Surrogate-model predictions

{"formula": "Ce(111) on KCl(110) (rock salt structure)", "xc": "ML-r2SCAN+rVV10", "remark": "this method failed a lab check: a work of adhesion's change between two substrates", "work of separation (WoS) [J/m²]": 0.6}
{"formula": "MgAg(111)/Pb(111) stack", "xc": "ML-r2SCAN+rVV10", "work of interfacial separation [J/m²]": 1.47}
{"formula": "TiO(201̄)/RbCl(100) stack", "xc": "ML-r2SCAN+rVV10", "remark": "this method failed a lab check: work of separation", "work of interfacial separation [J/m²]": 0.49}
{"formula": "HoRh(111)/Li(100) stack", "xc": "ML-r2SCAN+rVV10", "work of interfacial separation [J/m²]": 2.05}
{"formula": "Cmcm CaAg(001) on R-3m Bi2Te2Se(0001)", "xc": "ML-r2SCAN+rVV10", "remark": "this method failed a lab check: work of separation", "work of interfacial separation [J/m²]": 1.28}
{"formula": "In(101) on BaO(001) (rock salt structure)", "xc": "ML-r2SCAN+rVV10", "remark": "this method failed a lab check: a work of adhesion's change between two substrates", "work of separation (WoS) [J/m²]": 0.74}
{"formula": "P21/c MoO2(010) on Pnna BiTaO4(010)", "xc": "ML-r2SCAN+rVV10", "remark": "this method failed a lab check: work of separation", "work of interfacial separation [J/m²]": 0.55}
{"formula": "FeAl₆(001)/Fe(110) stack", "xc": "ML-r2SCAN+rVV10", "work of interfacial separation [J/m²]": 4.05}
{"formula": "Ir(110)/NiSi₂(111) stack", "xc": "ML-r2SCAN+rVV10", "work of interfacial separation [J/m²]": 4.43}
{"formula": "Nb₅Se₄(100)/Mg₂Sn(110) stack", "xc": "ML-r2SCAN+rVV10", "remark": "this method failed a lab check: work of separation", "work of interfacial separation [J/m²]": 0.47}
{"formula": "AuSn(101̄1)/InAs(100) stack", "xc": "ML-r2SCAN+rVV10", "remark": "this method failed a lab check: work of separation", "work of interfacial separation [J/m²]": 1.2}
{"formula": "Cu(110)/Ag₂SeO₄(011) stack", "xc": "ML-r2SCAN+rVV10", "remark": "this method failed a lab check: work of separation", "work of interfacial separation [J/m²]": 1.55}
{"formula": "AlB2-type YSi₂(101̄0)/TaMoN(001) stack", "xc": "ML-r2SCAN+rVV10", "work of interfacial separation [J/m²]": 1.25}
{"formula": "P63/mmc Ti2InN(0001) on I4/mmm Cs2HgO2(001)", "xc": "ML-r2SCAN+rVV10", "remark": "this method failed a lab check: work of separation", "work of interfacial separation [J/m²]": 0.51}
{"formula": "AlGaAs₂(100) [zincblende (110)]/Na₂PtO₂(010) stack", "xc": "ML-r2SCAN+rVV10", "work of interfacial separation [J/m²]": 0.81}
{"formula": "HoRh(100)/Nb₃B₂(111) stack", "xc": "ML-r2SCAN+rVV10", "work of interfacial separation [J/m²]": 4.69}
{"formula": "PdHg(111)/VS₄(111̄) stack", "xc": "ML-r2SCAN+rVV10", "remark": "this method failed a lab check: work of separation", "work of interfacial separation [J/m²]": 0.88}
{"formula": "In(101)/Ag(100) stack", "xc": "ML-r2SCAN+rVV10", "work of interfacial separation [J/m²]": 1.69}
{"formula": "Pm-3n Mo3Ge(100) on P-43m Cu3TaSe4(100)", "xc": "ML-r2SCAN+rVV10", "remark": "this method failed a lab check: work of separation", "work of interfacial separation [J/m²]": 1.68}
{"formula": "TaB₂(101̄2)/Ba₃P₄(110) stack", "xc": "ML-r2SCAN+rVV10", "remark": "this method failed a lab check: work of separation", "work of interfacial separation [J/m²]": 2.26}
{"formula": "NiSi(001)/TmAu(111) stack", "xc": "ML-r2SCAN+rVV10", "work of interfacial separation [J/m²]": 3.04}
{"formula": "P-3m1 PtSe2(0001) on Pm-3n Nb3Sn(111)", "xc": "ML-r2SCAN+rVV10", "work of interfacial separation [J/m²]": 2.33}
{"formula": "Ir(110)/LiZn(111) stack", "xc": "ML-r2SCAN+rVV10", "work of interfacial separation [J/m²]": 3.92}
{"formula": "Ta₅N₆(0001)/YGe(001) stack", "xc": "ML-r2SCAN+rVV10", "work of interfacial separation [J/m²]": 2.09}
{"formula": "CaF₂(111)/LuNbO₄(221̄) stack", "xc": "ML-r2SCAN+rVV10", "work of interfacial separation [J/m²]": 1.05}
{"formula": "Hf(101̄1)/Ti₂O₃(112̄0) stack", "xc": "ML-r2SCAN+rVV10", "work of interfacial separation [J/m²]": 3.01}
{"formula": "P63mc CdS(10-10) on Cmcm InPO4(010)", "xc": "ML-r2SCAN+rVV10", "work of interfacial separation [J/m²]": 0.61}
{"formula": "Ca(001) on Mo-ended MoB2(0001) (rhombohedral MoB2 structure)", "xc": "ML-r2SCAN+rVV10", "remark": "this method has passed no lab check, and failed one on pairs that react", "work of separation (WoS) [J/m²]": 2.05}
{"formula": "YGa₂(101̄1)/ScCl₃(0001) stack", "xc": "ML-r2SCAN+rVV10", "remark": "this method failed a lab check: work of separation", "work of interfacial separation [J/m²]": 0.28}
{"formula": "Pm-3m YAg(111) on F-43m BP(110)", "xc": "ML-r2SCAN+rVV10", "remark": "this method failed a lab check: work of separation", "work of interfacial separation [J/m²]": 2.25}
{"formula": "ScGe(001)/Bi₃Se₄(0001) stack", "xc": "ML-r2SCAN+rVV10", "work of interfacial separation [J/m²]": 1.23}
{"formula": "Pm-3m TbMg(110) on Pm-3m NbRh3(100)", "xc": "ML-r2SCAN+rVV10", "work of interfacial separation [J/m²]": 4.1}